FePtO2 (R-3m), Fe and Pt on each other's sites, charge: 0 by ML-r2SCAN+U → energy required to interchange two atoms on nearby lattice sites 2.3 eV
ordered In$_{0.75}$Ga$_{0.25}$As (P$\bar{4}$3m), Ga–In antisite pair, charge: 0 by ML-r2SCAN+rVV10 → energy required to interchange two atoms on nearby lattice sites -0.1 eV